# Surrogate-model predictions for real and hypothetical materials (not first-principles results)

Q: What does ML-r2SCAN with HSE06 band edges give for interstitial Ti in SrTiO3 in R-3 (in the growth that favours it most) (remark: further charges may be stable)?
A: The defect formation enthalpy with the Fermi energy at midgap is -2.03 eV.

Q: What does ML-HSE06 with spin-orbit coupling give for triclinic Mg₆Mn₃Ni₆Sb in P1?
A: The estimated band gap is 0.00 eV.

Task: estimate the ML-r2SCAN+rVV10 result for amorphous (ZrO₂)₀.₅₅(WO₃)₀.₄₅ (remark: a learned potential made the glass).
Answer: dens. 5.68 g cm⁻³

Task: estimate the ML-r2SCAN on a learned potential's paths result for vacancy-mediated lithium self-diffusion in rhombohedral LiTaO₃ in R3c (ion charge: 1, path: the easiest).
Answer: E_m 1.40 eV